crystal & symmetry & system & method & thermal diffusivity due to phonons [mm²/s] \\
\hline
hexagonal CdKI$_{2}$Cl & P6$_{3}$/mmc & at a temperature of 300 K & ML-r²SCAN+U+rVV10 & 0.48 \\
triclinic Si$_{2}$O$_{3}$F$_{2}$ & P$\bar{1}$ & at a temperature of 300 K & ML-DFT (r2SCAN) & 2.23 \\
perovskite sodium magnesium hydride & - & at a temperature of 300 K & ML-DFT (r2SCAN) & 2.86 \\
orthorhombic Gd$_{2}$GeB$_{2}$O$_{8}$ & Pbcn & at a temperature of 300 K & ML-DFT (r2SCAN) & 2.28 \\
Cu3NbSe2S2 & Cmm2 & at 300 K & ML-DFT (r2SCAN) & 3.05 \\
Sr5As2OS & Cmc21 & at 300 K & ML-r²SCAN+rVV10 & 0.92 \\
orthorhombic Na$_{2}$RbBO$_{3}$ & Pmmn & at a temperature of 300 K & ML-DFT (r2SCAN) & 1.09 \\
rhombohedral IrLu$_{6}$O$_{12}$ & R$\bar{3}$ & at a temperature of 300 K & ML-DFT (r2SCAN) & 1.68 \\
monoclinic K$_{2}$MnF$_{4}$ (potassium tetrafluoromanganate(II)) & C2/m & at a temperature of 300 K & ML-DFT (r2SCAN) & 0.62 \\
Ra3SrCaPbO6 & C2/m & at 300 K & ML-DFT (r2SCAN) & 0.78 \\
monoclinic Mg$_{5}$O$_{6}$ & C2/m & at a temperature of 300 K & ML-r²SCAN+U & 6.0 \\
trigonal Lu$_{4}$CaGe$_{3}$O$_{13}$ & P3 & at a temperature of 300 K & ML-DFT (r2SCAN) & 0.79 \\
FePtYO4 & Imma & at 300 K & ML-DFT (r2SCAN) & 4.2 \\
trigonal Sn$_{2}$ZrSr$_{3}$O$_{9}$ & P$\bar{3}$m1 & at a temperature of 300 K & ML-DFT (r2SCAN) & 1.41 \\
monoclinic NbMg$_{2}$As$_{3}$ & C2/c & at a temperature of 300 K & ML-DFT (r2SCAN) & 3.12 \\
cubic Zr$_{3}$PAt$_{9}$ICl$_{6}$ & Pa$\bar{3}$ & at a temperature of 300 K & ML-r²SCAN+rVV10 & 0.39 \\
Tl2LiVS4 & Fddd & at 300 K & ML-r²SCAN+rVV10 & 0.307 \\
tetragonal Ti$_{4}$Sm$_{3}$TbSe$_{4}$O$_{10}$ & I4/mmm & at a temperature of 300 K & ML-DFT (r2SCAN) & 1.84 \\
SrBr2·2H2O & C2/c & at 300 K & ML-r²SCAN+U & 0.76 \\
tetragonal V$_{3}$Al$_{3}$Sr$_{2}$Ba$_{4}$Se$_{12}$O$_{6}$ & P4/mmm & at a temperature of 300 K & ML-r²SCAN+U & 0.93 \\
orthorhombic Ho3AgGeS7 & I2_12_12_1 & temp. 300 K & ML-DFT (r2SCAN) & 0.63 \\
Sr2PtF6 & P21/c & at 300 K & ML-DFT (r2SCAN) & 0.76 \\
monoclinic Ga$_{2}$SrP$_{2}$ & P2$_{1}$/c & at a temperature of 300 K & ML-DFT (r2SCAN) & 2.59 \\
trigonal ordered Ba$_{0.5}$Ca$_{0.5}$SO$_{4}$ & P$\bar{3}$ & at a temperature of 300 K & ML-DFT (r2SCAN) & 0.64 \\